ML-DD-RSH-CAM gives N on Te's site in Ag2GaScTe4 (space group I-4) (remark: further charges may be stable) an E<sub>c</sub> − ε(0/−) of 1.84 eV.